NiSi [P213] was studied in ML-DFT-r2SCAN, where its resistivity times mean free path equals 22.3 ×10⁻¹⁶ Ω m². BaLaPt2 [Amm2] was studied in ML-DFT-r2SCAN, where its resistivity times mean free path equals 17.3 ×10⁻¹⁶ Ω m². Within ML-DFT-r2SCAN, Nb12RhAl3 [Amm2] is found to have a resistivity times mean free path of 15.8 ×10⁻¹⁶ Ω m². Ca4Ti5Ge2 [P2/m] was studied in ML-DFT-r2SCAN, where its resistivity times mean free path equals 41.4 ×10⁻¹⁶ Ω m². Within ML-DFT-r2SCAN, Al4SbAs2Se [P2/m] is found to have a resistivity times mean free path of 28.7 ×10⁻¹⁶ Ω m². Within ML-DFT-r2SCAN, V8Zn2C3N3 [P-3m1] is found to have a resistivity times mean free path of 34.7 ×10⁻¹⁶ Ω m². HfRh2Al6 [C2/m] was studied in ML-DFT-r2SCAN, where its resistivity times mean free path equals 20.3 ×10⁻¹⁶ Ω m². Within ML-DFT-r2SCAN, CaRuSi [P4/nmm] is found to have a resistivity times mean free path of 36.1 ×10⁻¹⁶ Ω m². AlTaC2 [R3m] was studied in ML-DFT-r2SCAN, where its resistivity times mean free path equals 38.3 ×10⁻¹⁶ Ω m². V3Co4Rh8 [Fm-3m] was studied in ML-DFT-r2SCAN, where its resistivity times mean free path equals 13.3 ×10⁻¹⁶ Ω m². CaY3Cu2 [P4/mmm] was studied in ML-DFT-r2SCAN, where its resistivity times mean free path equals 19.4 ×10⁻¹⁶ Ω m². Sc3HfCo4 [Pmmm] was studied in ML-DFT-r2SCAN, where its resistivity times mean free path equals 15.8 ×10⁻¹⁶ Ω m².